compound  symmetry  method  remark  result
GdMg3As2  C2/m, monoclinic  ML-r2SCAN  -  average sound velocity 2.93 km s⁻¹
La3ThGe3  R3c, rhombohedral  ML-r2SCAN  -  net magnetization 0.001 μB/atom
Ti3SiC2 contact to 4H-SiC (000-1)  -  ML-r2SCAN with HSE06 band edges  this method failed a lab check  ΦBp 2.60 eV
K3SbCl6  P2_1/c, monoclinic  ML-r2SCAN+rVV10  -  predicted direct band gap with SOC 3.57 eV
Ba5Si7  P-62m, hexagonal  ML-r2SCAN  -  color coordinate L* 68.2
Bi2Se2O  Pnma, orthorhombic  ML-r2SCAN+rVV10  -  shear wave velocity 1.41 km s⁻¹
NaNpInCu2SnF11  I-4, tetragonal  ML-r2SCAN shifted to the HSE06 gap  -  predicted absorption onset energy minus bandgap 0.054 eV
Ce3Zr3N4O6  Cmc21  ML-r2SCAN  -  Eb (hole polaron) 157 meV
Sc2YUO6  I4/m  ML-r2SCAN+U shifted to the HSE06 gap  -  direct-transition absorption onset at α = 10 × 10⁴ cm⁻¹ 2.16 eV
Y2Te3  P2_1/m, monoclinic  ML-DD-r2SCANH with spin-orbit coupling  -  energy by which the lowest direct gap exceeds the band gap with the DD-r2SCANH functional 0.041 eV
YIn2Sn2  Cmcm, orthorhombic  ML-r2SCAN  -  minimum Drude plasma frequency over polarization directions 4.55 eV
SrCoBiO4  Cc, monoclinic  ML-r2SCAN + spin-orbit coupling  -  valence-band spin splitting Δv 10.67 meV